Estimated by a model fitted to DFT

formula & functional & remark & work of separation [J/m²] \\
\hline
β-Co(100) covered by WB$_2$(0001) & ML-r²SCAN+rVV10 & - & 5.95 \\
Gd$_2$Sn$_2$O$_7$(110) covered by RbDyO$_2$(10$\bar{1}$4) & ML-r²SCAN+rVV10 & - & 1.08 \\
Ba$_5$Ta$_4$O$_{15}$(0001) covered by MgBe$_2$N$_2$(0001) & ML-r²SCAN+rVV10 & - & 0.8 \\
SrMg$_2$N$_2$(10$\bar{1}$1) covered by AuZn(100) & ML-r²SCAN+rVV10 & this method failed a lab check: work of separation & 1.37 \\
Hf(10$\bar{1}$1) covered by NbRh$_3$(110) & ML-r²SCAN+rVV10 & - & 5.39 \\
KZnF$_3$(100) covered by BaZnOS(110) & ML-r²SCAN+rVV10 & - & 1.13 \\
Ti$_3$O(0001) covered by Cu(110) & ML-r²SCAN+rVV10 & - & 4.09 \\
Fddd SrN6(113) on P3121 Se(10-10) & ML-r²SCAN+rVV10 & - & 0.22 \\
Fm-3m TaN(100) on P4/mmm Sr2Nb5O9(001) & ML-r²SCAN+rVV10 & - & 1.24 \\
SrCN$_2$(01$\bar{1}$2) covered by CuAu$_3$(110) & ML-r²SCAN+rVV10 & this method failed a lab check: work of separation & 1.18 \\
GeSe(100) covered by InSbS$_3$(001) & ML-r²SCAN+rVV10 & - & 0.28 \\
Immm LiC(101) on R-3m NaLuS2(10-14) & ML-r²SCAN+rVV10 & - & 0.7 \\
Cs$_2$SnCl$_6$(100) covered by Y$_2$C(10$\bar{1}$4) & ML-r²SCAN+rVV10 & this method failed a lab check: work of separation & 1.56 \\
BaZrO$_3$(100) covered by TiO(20$\bar{1}$) & ML-r²SCAN+rVV10 & this method failed a lab check: work of separation & 2.57 \\
Li(110) covered by Zr$_5$Ge$_3$(10$\bar{1}$0) & ML-r²SCAN+rVV10 & - & 1.92 \\
Li(110) covered by HfRu(100) & ML-r²SCAN+rVV10 & - & 2.61 \\